Machine-learning estimates, not calculations

Task: estimate the ML-predicted r²SCAN+rVV10 result for an Al(100) (Fm-3m)/Nb2C(011) (Pnma) stack.
Answer: work per unit area to separate the interface into two free surfaces 3.09 J/m2

Task: estimate the ML-predicted r²SCAN+rVV10 result for a Fe3O4(110) (Fd-3m)/LiPb(11-20) (R-3m) stack.
Answer: work per unit area to separate the interface into two free surfaces 1.33 J/m2

Q: What does ML-predicted r²SCAN+rVV10 give for a Pm(0001) (P63/mmc)/IrSi(010) (Pnma) stack?
A: The work per unit area to separate the interface into two free surfaces is 3.62 J/m2.

Q: What does ML-predicted r²SCAN+rVV10 give for P63/mmc Ru(0001) on P42/mmc PtS(101) (remark: this method failed a lab check: work of separation)?
A: The work per unit area to separate the interface into two free surfaces is 2.82 J/m2.

Q: What does ML-predicted r²SCAN+rVV10 give for a Nb2GaC(0001) (P63/mmc)/BiInO3(010) (Pna21) stack (remark: this method failed a lab check: work of separation)?
A: The work per unit area to separate the interface into two free surfaces is 3.64 J/m2.

Task: estimate the ML-predicted r²SCAN+rVV10 result for a CoGa(110) (Pm-3m)/Ir3Ge7(110) (Im-3m) stack.
Answer: work per unit area to separate the interface into two free surfaces 2.77 J/m2

Q: What does ML-predicted r²SCAN+rVV10 give for a Ti(10-10) (P63/mmc)/Ca3PN(110) (Pm-3m) stack (remark: this method failed a lab check: work of separation)?
A: The work per unit area to separate the interface into two free surfaces is 1.95 J/m2.

Q: What does ML-predicted r²SCAN+rVV10 give for a CuSe2(101) (Pnnm)/NdOBr(001) (P4/nmm) stack (remark: this method failed a lab check: work of separation)?
A: The work per unit area to separate the interface into two free surfaces is 0.23 J/m2.

Q: What does ML-predicted r²SCAN+rVV10 give for Bi(0001) in contact with B-terminated TiB2(0001) (aluminium diboride type) (remark: this method has passed no lab check, and failed one on pairs that react)?
A: The reversible work per unit area to separate the interface into two free surfaces is 1.44 J/m2.

Q: What does ML-predicted r²SCAN+rVV10 give for a CaMoO4(001) (I41/a)/CdP2(100) (Pna21) stack?
A: The work per unit area to separate the interface into two free surfaces is 0.62 J/m2.

Task: estimate the ML-predicted r²SCAN+rVV10 result for a PtIn2(110) (Fm-3m)/Cu(100) (Fm-3m) stack.
Answer: work per unit area to separate the interface into two free surfaces 2.57 J/m2

Q: What does ML-predicted r²SCAN+rVV10 give for a Nb(110) (Im-3m)/Ru(10-11) (P63/mmc) stack?
A: The work per unit area to separate the interface into two free surfaces is 5.73 J/m2.

Q: What does ML-predicted r²SCAN+rVV10 give for Ca(001) on RhSi(110) (FeSi structure) (remark: this method has passed no lab check, and failed one on pairs that react)?
A: The reversible work per unit area to separate the interface into two free surfaces is 2.34 J/m2.

Q: What does ML-predicted r²SCAN+rVV10 give for a Ho2O3(110) (Ia-3)/Dy2O3(110) (Ia-3) stack?
A: The work per unit area to separate the interface into two free surfaces is 2.78 J/m2.

Q: What does ML-predicted r²SCAN+rVV10 give for a SrTe(100) (Fm-3m)/SrS(100) (Fm-3m) stack?
A: The work per unit area to separate the interface into two free surfaces is 0.34 J/m2.

Q: What does ML-predicted r²SCAN+rVV10 give for Fd-3m LaRu2(100) on Pnma NaMgF3(101) (remark: this method failed a lab check: work of separation)?
A: The work per unit area to separate the interface into two free surfaces is 0.92 J/m2.